Values estimated by a neural network (not calculations)

ML-r²SCAN run on tetragonal Cu4ThSi3 (P4/mmm, no. 123), (101) face finished: vacuum work function = 3.3 eV
ML-r²SCAN run on tetragonal Sn2Cu2La (P4/nmm, no. 129), (112) face finished: vacuum work function = 4.0 eV
ML-r²SCAN run on Sc2WMoC3 (Cm), (010) surface finished: vacuum work function = 3.7 eV
ML-r²SCAN run on monoclinic Nb2ScC2 (Pm, no. 6), (001) face finished: vacuum work function = 3.0 eV
ML-GGA-PBEsol run on tetragonal Pd7Ti (I4/mmm, no. 139), (100) face finished: vacuum work function = 4.9 eV
ML-r²SCAN run on tetragonal Mn4Nb4Ta (I4/m, no. 87), (100) face finished: vacuum work function = 3.7 eV
ML-r²SCAN run on tetragonal CuPtMg2 (P4/mmm, no. 123), (104) face finished: vacuum work function = 4.1 eV
ML-r²SCAN run on orthorhombic Rh4Mg9Y6La9 (Immm, no. 71), (101) face finished: vacuum work function = 3.0 eV